Machine-learning estimates, not calculations

| Compound | Functional | Remark | Result |
|---|---|---|---|
| P63/mmc Er(0001) on P63/mmc WS2(0001) | ML-r2SCAN+rVV10 | this method failed a lab check: work of separation | interface separation energy 1.65 J/m2 |
| Fm-3m SrTe(100) on P4/nmm BaZrN2(001) | ML-r2SCAN+rVV10 | - | interface separation energy 0.43 J/m2 |
| cubic NbN(100)/NiSb(101̄0) stack | ML-r2SCAN+rVV10 | - | interface separation energy 1.27 J/m2 |
| Sm(0001)/TiGa₃(101) stack | ML-r2SCAN+rVV10 | - | interface separation energy 2.79 J/m2 |
| Mo(110) in contact with Sc-terminated ScB₂(0001) (aluminium diboride type) | ML-r2SCAN+rVV10 | this method has passed no lab check, and failed one on pairs that react | work of interfacial separation per unit area 3.73 J/m2 |
| Al₃Sc(111) in contact with AlPO₄(101̄2) (berlinite type) | ML-r2SCAN+rVV10 | this method failed a lab check: a work of adhesion's change between two substrates | work of interfacial separation per unit area 0.79 J/m2 |
| PrH₂(110)/MgAl₂O₄(100) stack | ML-r2SCAN+rVV10 | this method failed a lab check: work of separation | interface separation energy 1.92 J/m2 |
| Pa-3 PdAs2(111) on R-3m Sb(01-15) | ML-r2SCAN+rVV10 | - | interface separation energy 1.29 J/m2 |
| W₂C(101)/ZrCl₂(0001) stack | ML-r2SCAN+rVV10 | this method failed a lab check: work of separation | interface separation energy 0.48 J/m2 |
| CdZnTe₂(100) [zincblende (110)]/ZnSnSb₂(110) stack | ML-r2SCAN+rVV10 | - | interface separation energy 1 J/m2 |
| Pm-3m TmAu(100) on F-43m CdTe(110) | ML-r2SCAN+rVV10 | this method failed a lab check: work of separation | interface separation energy 1.64 J/m2 |
| Pnma NiGe(001) on Fm-3m TaC(100) | ML-r2SCAN+rVV10 | - | interface separation energy 1.86 J/m2 |
| ZrPtGe(001)/B₄C(010) stack | ML-r2SCAN+rVV10 | this method failed a lab check: work of separation | interface separation energy 3.7 J/m2 |
| LiPb(101̄1)/CoGe(110) stack | ML-r2SCAN+rVV10 | - | interface separation energy 1.78 J/m2 |
| Ca(001) in contact with OsO₂(101) (rutile type) | ML-r2SCAN+rVV10 | this method has passed no lab check, and failed one on pairs that react | work of interfacial separation per unit area 2.95 J/m2 |
| Be(0001) on SrO(110) (rock salt structure) | ML-r2SCAN+rVV10 | this method failed a lab check: a work of adhesion's change between two substrates | work of interfacial separation per unit area 1.65 J/m2 |
| Sb₂Te(0001)/Ti₂O₃(0001) stack | ML-r2SCAN+rVV10 | - | interface separation energy 1.23 J/m2 |
| PtSn₂(111)/RbLaSe₂(0001) stack | ML-r2SCAN+rVV10 | this method failed a lab check: work of separation | interface separation energy 0.33 J/m2 |
| Li(100)/LuMg(100) stack | ML-r2SCAN+rVV10 | - | interface separation energy 1.45 J/m2 |
| Pm-3m LaMg(111) on I4/mcm CuAl2(211) | ML-r2SCAN+rVV10 | - | interface separation energy 2.35 J/m2 |
| SrNbO₃(010)/Li(110) stack | ML-r2SCAN+rVV10 | - | interface separation energy 1.16 J/m2 |
| TbMg(100)/NbRuSb(100) stack | ML-r2SCAN+rVV10 | this method failed a lab check: work of separation | interface separation energy 2.8 J/m2 |
| GdSb(100)/InBi(001) stack | ML-r2SCAN+rVV10 | - | interface separation energy 0.62 J/m2 |
| Pm-3m ThRh3(110) on I-43d Sc4C3(110) | ML-r2SCAN+rVV10 | this method failed a lab check: work of separation | interface separation energy 3.89 J/m2 |